Learned estimates of DFT results for known or invented materials (not calculations).

- RaAlInO₄ [Pca2₁]: ML-HSE06 ε(0) 11.7
- ErAuO2 [R-3m]: ML-r2SCAN ε(0) 11.5
- Cd3CaSc2Ta2O12 [P21/m]: ML-r2SCAN ε(0) 51.0
- Sr₂VO₄F [Pbca]: ML-r2SCAN ε(0) 9.3
- Hf₇Sc₂SeN₁₄O₅₁ [P1̄]: ML-r2SCAN and HSE06 ε(0) 7.4
- Tb2Se2S [I4/mmm]: ML-HSE06 ε(0) 23.2
- BaCaV₂O₅ [P4/mmm]: ML-r2SCAN+U and HSE06 ε(0) 20.4
- C₄H₈ErNO₈ [P2₁]: ML-r2SCAN ε(0) 5.65
- Cs₈Ba₃Ti₁₄Co₉O₄₄ [C2/m]: ML-r2SCAN+U, with HSE06's ε∞ ε(0) 15.3
- CaCrF₅ [C2/c]: ML-r2SCAN+U and HSE06 ε(0) 5.56
- GeSb₃AsCO₉ [C2/c]: ML-r2SCAN and r2SCAN+rVV10 ε(0) 10.5
- Cs₄BaI₆ [R3̄c]: ML-r2SCAN ε(0) 6.14